Machine-learning estimates, not calculations

Pm-3m SrMg(111) on P6/mmm YSi2(10-11) by ML-predicted r²SCAN+rVV10 => work of separation (WoS) 1.53 J/m2
Ti2C(110) (Fd-3m) covered by Ti3AlN(100) (Pm-3m) by ML-predicted r²SCAN+rVV10 => work of separation (WoS) 3.59 J/m2
Ag(100) (Fm-3m) covered by TiH2(112) (I4/mmm) by ML-predicted r²SCAN+rVV10 => work of separation (WoS) 1.69 J/m2
HfMo2(100) (Fd-3m) covered by ScAl3(110) (Pm-3m) by ML-predicted r²SCAN+rVV10 => work of separation (WoS) 3.75 J/m2
Rh(001)/TaSi2(10−11) interface by ML-predicted r²SCAN+rVV10 (remark: this method has passed no lab check, and failed one on pairs that react) => interfacial cleavage energy 5.09 J/m2
AlSb(110) (F-43m) covered by V3Sn(110) (Pm-3n) by ML-predicted r²SCAN+rVV10 (remark: this method failed a lab check: work of separation) => work of separation (WoS) 3.41 J/m2
Mn2Au(001) (I4/mmm) covered by Zr5Te4(110) (I4/m) by ML-predicted r²SCAN+rVV10 => work of separation (WoS) 1.67 J/m2
Mo2B(001) (I4/mcm) covered by PaAs2(001) (P4/nmm) by ML-predicted r²SCAN+rVV10 => work of separation (WoS) 3.87 J/m2